These calculated values have been blurred a little, so none is exact

{"compound": "rutile GeO2", "system": "+1 state of F interstitial", "method": "approximate r2SCAN", "migration barrier (along [1 -1 0]) [eV]": 1.64}
{"compound": "rhombohedral LaAlO3", "system": "Co interstitial carrying total charge +1", "method": "approximate r2SCAN", "remark": "At the highest saddle the closed shell isn't the lowest electronic state; If the spin changes on the way, to 2 unpaired electrons, the barrier in r2SCAN could be as low as 1.99 eV; If the spin changes on the way, to 2 unpaired electrons, the barrier in HSE06 could be as low as 1.74 eV", "migration barrier (along [1 2 -1]) [eV]": 2.94}
{"compound": "WSe2", "system": "Ge interstitial in the +2 charge state, bulk 2H", "method": "approximate HSE06", "remark": "r2SCAN's barrier changed by -0.14 eV from the smaller supercell to the larger, so it may not be converged in the cell's size", "kinetic barrier to long-range diffusion (within the (0 0 1) plane) [eV]": 1.14}
{"compound": "Si", "system": "N substituting Si and migrating via a Si vacancy with charge 0, diamond-cubic, unpaired electrons: 1", "method": "approximate r2SCAN", "remark": "The program warned of excitonic_instability at the lowest form or on the highest hop, so an electronic state may not be the lowest", "migration barrier (in all three dimensions) [eV]": 3.29}
{"compound": "CaF2", "space_group": "Fm-3m", "system": "He migration by the interstitial mechanism, fluorite-type, charge 0", "method": "approximate HSE06", "migration barrier (in all three dimensions) [eV]": 1.49}
{"compound": "bixbyite In2O3", "system": "+6 state of mobile interstitial Mo", "method": "approximate HSE06", "remark": "r2SCAN's barrier changed by -0.56 eV from the smaller supercell to the larger, so it may not be converged in the cell's size; In r2SCAN another form that isn't compact lies up to 0.7 eV below the one that the barrier counts from; The lowest form's or the saddle's largest moves, in the smaller cell and then in HSE06, add up to over 0.8 Å, so HSE06's value is less sure", "migration barrier (in all three dimensions) [eV]": 2.07}
{"compound": "SiC", "space_group": "F-43m", "system": "Co migration by the interstitial mechanism, 3C, charge +1, unpaired electrons: 2", "method": "approximate r2SCAN", "migration barrier (in all three dimensions) [eV]": 1.85}
{"compound": "ZrO2", "space_group": "P21/c", "system": "N interstitial in the -3 charge state, monoclinic", "method": "approximate r2SCAN", "remark": "The r2SCAN search in 96 sites also met a path whose top is at only about 1.2 eV", "kinetic barrier to long-range diffusion (within the (1 0 0) plane) [eV]": 2.66}